Estimates for ideal, clean interfaces

bcc Mo(110)/wurtzite-derived Zn<sub>2</sub>PN<sub>3</sub>(100) / surrogate r2SCAN+rVV10 (remark: this method failed a lab check: work of separation) / work of separation 2.17 J/m²
orthorhombic YGe(001)/cubic PbS(100) / surrogate r2SCAN+rVV10 (remark: this method failed a lab check: work of separation) / work of separation 1.2 J/m²
hexagonal VB<sub>2</sub>(10-12)/C40 NbGe<sub>2</sub>(0001) / surrogate r2SCAN+rVV10 / work of separation 3.58 J/m²
Fd-3m LiGa(100) on P4/nmm BaHI(001) / surrogate r2SCAN+rVV10 (remark: this method failed a lab check: work of separation) / work of separation 0.2 J/m²
cubic ScAl<sub>3</sub>(111)/cubic Li<sub>2</sub>S(110) / surrogate r2SCAN+rVV10 (remark: this method failed a lab check: work of separation) / work of separation 0.72 J/m²
hexagonal Hf<sub>5</sub>Ge<sub>3</sub>(10-11)/tetragonal NbTe<sub>4</sub>(100) / surrogate r2SCAN+rVV10 / work of separation 2.03 J/m²
Na(110) on B-ended AlB2(0001) (aluminium diboride structure) / surrogate r2SCAN+rVV10 (remark: this method has passed no lab check, and failed one on pairs that react) / work of separation 2.02 J/m²
rhombohedral MoS<sub>2</sub>(0001)/hexagonal AgCoO<sub>2</sub>(0001) / surrogate r2SCAN+rVV10 / work of separation 1.07 J/m²
orthorhombic GeS(100)/hexagonal CdSe(0001)A / surrogate r2SCAN+rVV10 / work of separation 0.32 J/m²
tetragonal V<sub>3</sub>B<sub>2</sub>(100)/hexagonal WC(10-10) / surrogate r2SCAN+rVV10 / work of separation 6.13 J/m²
orthorhombic Pt<sub>3</sub>Ge<sub>2</sub>(100)/olivine-type Ca<sub>2</sub>GeO<sub>4</sub>(100) / surrogate r2SCAN+rVV10 (remark: this method failed a lab check: work of separation) / work of separation 0.92 J/m²
D022 NbGa<sub>3</sub>(112)/hexagonal TiSe(10-10) / surrogate r2SCAN+rVV10 / work of separation 1.51 J/m²
rocksaline MgMoN<sub>2</sub>(10-10)/loellingite FeAs<sub>2</sub>(001) / surrogate r2SCAN+rVV10 / work of separation 2.06 J/m²
hexagonal Pt<sub>2</sub>B(0001)/pyrochlore Bi<sub>2</sub>Ir<sub>2</sub>O<sub>7</sub>(100) / surrogate r2SCAN+rVV10 / work of separation 1.55 J/m²
tetragonal NbP(001)/orthorhombic Ag<sub>2</sub>GeO<sub>3</sub>(001) / surrogate r2SCAN+rVV10 (remark: this method failed a lab check: work of separation) / work of separation 3.28 J/m²
tetragonal Sn(101)/4H-CdBr<sub>2</sub>(0001) [4H polytype] / surrogate r2SCAN+rVV10 (remark: this method failed a lab check: work of separation) / work of separation 0.27 J/m²
L12 HfIr<sub>3</sub>(111)/4H SiC(11-20) / surrogate r2SCAN+rVV10 (remark: this method failed a lab check: work of separation) / work of separation 4.3 J/m²
Ir(111) coating on B-terminated aluminium diboride-structured HfB<sub>2</sub>(0001) / surrogate r2SCAN+rVV10 (remark: this method has passed no lab check, and failed one on pairs that react) / work of separation 4.86 J/m²
R32 Ni3Se2(10-11) on P-3m1 Ni2In3(01-11) / surrogate r2SCAN+rVV10 / work of separation 1.26 J/m²
cubic SrMg(110)/orthorhombic Fe<sub>3</sub>Al<sub>2</sub>Si<sub>4</sub>(010) / surrogate r2SCAN+rVV10 / work of separation 2.2 J/m²
Pm-3m LuPd(100) on Fm-3m Li2Te(110) / surrogate r2SCAN+rVV10 (remark: this method failed a lab check: work of separation) / work of separation 0.96 J/m²
orthorhombic HfTe<sub>5</sub>(021)/bcc Mo(110) / surrogate r2SCAN+rVV10 / work of separation 2.36 J/m²
bcc K(110)/antifluorite Be<sub>2</sub>C(111) / surrogate r2SCAN+rVV10 (remark: this method failed a lab check: work of separation) / work of separation 0.28 J/m²
tetragonal NbP(001)/cubic CsH(100) / surrogate r2SCAN+rVV10 (remark: this method failed a lab check: work of separation) / work of separation 1.09 J/m²